compound; symmetry; theory; estimated energy gap [eV]
Cs2KTl3P3; P21/c; ML-HSE06; 0.53
AlNOF4; P4bm; ML-HSE06; 4.32